Estimates, from a fitted model

Columns: ML-estimated workfunction [eV]; ML-estimated Vickers hardness [gigapascals]; ML-estimated elastic modulus [GPa]; ML-estimated heat of formation [eV per atom]; ML-estimated shear modulus [GPa]
SrCu: 2.66 0.96 25.7 -0.06 9.9
InTeAsSe2: 5.21 1.05 36.8 -0.32 14.5
RbFeP: 2.30 2.91 44.7 -0.49 17.7
LiCdSb: 4.25 2.06 59 -0.44 24.2
Pr0.92Ce0.08B5.87: 2.73 26.5 265 -0.51 110
PbBi0.9Sb1.1Te4: 5.07 0.59 51 -0.21 20.2
V3O4: 4.14 12.9 215 -2.52 82
TmIn2: 3.95 1.68 80 -0.51 30.7
Sc3Ge: 3.27 4.13 116 -0.67 46.7
YbGa2Ni2: 3.66 4.51 97 -0.55 35.6
B3As2: 5.01 16.7 238 -0.09 103
FeGa6: 4.35 4.42 139 -0.14 56
Fm-3m V0.05Nb0.95C0.969: 4.02 27.1 474 -0.71 203
Si2Ag: 4.71 5.1 100 0.09 37.4
Eu0.06Zr0.94: 3.61 1.93 87 -0.06 33.1
YAgSe2: 4.96 1.57 62 -1.39 23.6